Machine-learning estimates, not calculations

Within ML-predicted HSE06, the Cl_O–Se_O complex in rutile GeO2 (P42/mnm, #136) is found to have a binding energy (isolated defects minus complex) for Cl_O (q = +1) + Se_O (q = +1) -> (Cl_O-Se_O) (q = +2) of -0.03 eV. Within surrogate HSE06, I on O's site next to Li on Hf's site in HfO2 (Pca21) (remark: shallow levels aren't counted) is found to have a (3+/2+) CTL above the VBM of 1.09 eV. Within ML-predicted HSE06, the Al_Ca–Re_Ca complex in alpha-CaF2 is found to have a binding energy (isolated defects minus complex) for Al_Ca (q = 0) + Re_Ca (q = -1) -> (Al_Ca-Re_Ca) (q = -1) of 1.38 eV. Within ML-predicted HSE06, the P_C–S_Si complex in 4H-SiC (remark: shallow levels aren't counted) is found to have a (+/0) CTL below the CBM of 0.09 eV. Within ML-predicted r²SCAN, N_i migration in bixbyite In2O3 (q = -1) is found to have a migration barrier of 1.82 eV. Within estimated HSE06, Se on N's site next to interstitial N in wurtzite GaN (P63mc) (remark: shallow levels aren't counted) is found to have a (2+/+) CTL below the CBM of 2.25 eV. The B_Be–Na_Be complex in alpha-BeO was studied in ML-estimated HSE06 (remark: shallow levels aren't counted), where its (0/2-) CTL above the VBM equals 7.95 eV. Within surrogate HSE06, the H_Si–W_Si complex in diamond cubic Si (remark: shallow levels aren't counted) is found to have a (+/0) CTL below the CBM of 0.65 eV. Within surrogate HSE06, Be on Al's site next to Ti on Al's site in alpha-Al2O3 (R-3c) is found to have a binding energy (isolated defects minus complex) for EF at the CBM of -0.37 eV. Within ML-HSE06, the Sc_C–Zn_C complex in cubic diamond (C) (remark: shallow levels aren't counted) is found to have a (0/-) CTL above the VBM of 2.41 eV. Within surrogate HSE06, the Nb_Ga–O_As complex in zinc blende GaAs (F-43m, #216) (remark: shallow levels aren't counted) is found to have a (+/-) CTL above the VBM of 0.97 eV. The K_Al–Mn_Al complex in wurtzite AlN was studied in estimated HSE06 (remark: shallow levels aren't counted), where its (-/2-) CTL above the VBM equals 2.43 eV. Within ML-predicted HSE06, the Ge_Zr–P_O complex in m-ZrO2 (remark: shallow levels aren't counted) is found to have a (7+/5+) CTL above the VBM of 1.05 eV. The As_Zr–Ga_Hf complex in HfZrO4 (Pc, #7) (an ordered alloy) was studied in ML-estimated HSE06, where its binding energy (isolated defects minus complex) for As_Zr (q = -3) + Ga_Hf (q = -1) -> (As_Zr-Ga_Hf) (q = -4) equals -0.01 eV. The Ga_Si–P_O complex in alpha-quartz SiO2 (P3221, #154) was studied in ML-HSE06 (remark: shallow levels aren't counted), where its (0/-) CTL above the VBM equals 4.29 eV. Within estimated HSE06, the V_O–C_i complex in A-type La2O3 is found to have a binding energy (isolated defects minus complex) for V_O (q = 0) + C_i (q = -2) -> (V_O-C_i) (q = -2) of 0.9 eV. Within ML-HSE06, the Ta_Si–O_i complex in β-Si3N4 (P63/m, #176) (remark: shallow levels aren't counted) is found to have a (-/2-) CTL above the VBM of 5.18 eV. The Ga_Ti–P_O complex in anatase TiO2 was studied in ML-estimated HSE06, where its binding energy (isolated defects minus complex) for Ga_Ti (q = -1) + P_O (q = +7) -> (Ga_Ti-P_O) (q = +6) equals 1.49 eV. La_i migration in bulk 2H-WS2 (q = +3) was studied in estimated HSE06, where its migration barrier equals 1.53 eV. Within ML-predicted HSE06, the C_O–Hf_Zr complex in zircon-type ZrSiO4 is found to have a binding energy (isolated defects minus complex) for C_O (q = -1) + Hf_Zr (q = 0) -> (C_O-Hf_Zr) (q = -1) of 0.17 eV.